- glassy SiN0.299 (mass density 2.652 g cm⁻³): ML-r²SCAN+rVV10 (remark: a learned potential made the glass) average bond distance 2.123 Å
- glassy AlZrON (22.5 at.% Al, 19.2 at.% Zr, 30.9 at.% O and 27.4 at.% N): ML-r²SCAN+rVV10 (remark: a learned potential made the glass) average bond distance 2.018 Å
- glassy hafnium zirconium aluminum indium oxide (Zr/(Hf+Zr+Al+In) = 0.29, Al/(Hf+Zr+Al+In) = 0.27, In/(Hf+Zr+Al+In) = 0.09): ML-r²SCAN+rVV10 (remark: a learned potential made the glass) average bond distance 2.059 Å
- glassy silicon scandium oxide (Si0.81Sc0.19O1.905): ML-r²SCAN+rVV10 (remark: a learned potential made the glass) average bond distance 1.715 Å
- glassy P-B-Cr (36 at.% B and 4 at.% Cr, balance P): ML-r²SCAN (remark: a learned potential made the glass) average bond distance 2.174 Å
- amorphous Al68In21Ti11 oxide: ML-r²SCAN+rVV10 (remark: a learned potential made the glass) average bond distance 1.907 Å
- glassy SiAlPON (21.9 at.% Si, 14.3 at.% Al, 3.6 at.% P, 32.5 at.% O and 27.7 at.% N): ML-r²SCAN+rVV10 (remark: a learned potential made the glass) average bond distance 1.743 Å
- melt-quenched amorphous Fe-La-C-B (18 at.% La, 6 at.% C and 5 at.% B, balance Fe): ML-r²SCAN (remark: a learned potential made the glass) average bond distance 2.761 Å